# Values estimated by a neural network for known or invented materials (not calculations)

compound  symmetry  case  theory  remark  result
rhombohedral Cr$_{3}$LaMg$_{2}$S$_{8}$  R$\bar{3}$m, no. 166  temperature: 300 K  ML-DFT-r2SCAN  -  isotope-pure lattice thermal conductivity (LTC) 8.5 W/mK
Mg4NiPt2  R-3m  -  ML-DFT-r2SCAN  -  bulk elastic modulus 94 GPa
tetragonal Co$_{12}$Ga$_{5}$In$_{10}$  I4/mmm, no. 139  (301) slab  ML-RPBE  -  OH adsorption energy (RPBE) -0.14 eV
monoclinic BiO$_{6}$RhRu  P2$_{1}$/m, no. 11  -  ML-r²SCAN+rVV10  -  E$_{form}$ -1.10 eV atom⁻¹
P213 OsSi(110) on Ia-3 In2O3(100)  -  -  ML-r²SCAN+rVV10 with HSE06 band edges  -  VBO (OsSi − In$_{2}$O$_{3}$) 2.87 eV
orthorhombic Bi$_{3}$La$_{7}$Ni$_{2}$Y$_{14}$  Amm2, no. 38  -  ML-DFT-r2SCAN  -  plasma frequency 1.43 eV
Ti$_{3}$AlC$_{2}$ contact to Si (001), with interfacial Ge  -  -  ML-r²SCAN with HSE06 band edges  this method failed a lab check  n-type Schottky barrier 0.34 eV
cubic HfIr$_{4}$Mg$_{3}$  Im$\bar{3}$m, no. 229  (100) slab  ML-DFT-r2SCAN  -  O adsorption energy (r2SCAN) -1.10 eV
orthorhombic bismuth sulfide (Bi$_{2}$S$_{3}$)  Pnma, no. 62  S vacancy migration, ion charge: -2, path: the easiest  ML-r²SCAN+rVV10 on a learned potential's paths  -  barrier height for migration 0.62 eV
interface of In$_{0.6875}$Al$_{0.0625}$Ga$_{0.25}$As$_{0.6875}$P$_{0.3125}$ with In$_{0.0625}$Al$_{0.25}$Ga$_{0.6875}$As$_{0.4375}$Sb$_{0.5625}$ grown on GaSb(001)  -  -  ML-HSE06 + spin-orbit coupling  this method failed a lab check  VBO (In$_{0.6875}$Al$_{0.0625}$Ga$_{0.25}$As$_{0.6875}$P$_{0.3125}$ − In$_{0.0625}$Al$_{0.25}$Ga$_{0.6875}$As$_{0.4375}$Sb$_{0.5625}$) -0.33 eV
KLaNb2O7  P4/mmm  -  ML-DFT-r2SCAN  -  electron effective mass 0.50 m₀
a-Ba$_{0.66}$Hf$_{0.34}$O$_{x}$  -  -  ML-r²SCAN+rVV10  a learned potential made the glass  ΔE$_{f}$ -3.33 eV atom⁻¹